Approximate values from a learned model:

Mo3Al4B2 (Cmcm) was studied in ML-r2SCAN meta-GGA, where its magnetic polarization J equals 0.02 T.
orthorhombic Th2CuP (#38) was studied in ML-r2SCAN meta-GGA, where its interband imaginary permittivity ε″ at 5 eV equals 9.
K2CdAu4S4 (Ibam) (at 300 K) was studied in ML-r2SCAN meta-GGA, where its median τ_ph (heat carriers) equals 8 ps.
Within ML-r2SCAN meta-GGA, monoclinic Ti5AgSe4 (#12) is found to have a B/G ratio of 2.0.
hexagonal TbZrNi4In2 (#187) was studied in ML-r2SCAN meta-GGA, where its smallest principal Drude plasma energy ħω_p equals 3.5 eV.
Within ML-r2SCAN meta-GGA, Ca2RuPtN (P4/mmm) is found to have an absolute DOS spin polarization at E_F of 3 %.
Within ML-r2SCAN meta-GGA, orthorhombic ordered Mg3Al1.5Ga0.5CoO9 (#44) is found to have a conduction-band density-of-states effective mass of 7 m_0.
PtRh2 (Pnma) was studied in ML-r2SCAN meta-GGA, where its Fermi-level density of states equals 1.5 per eV per atom.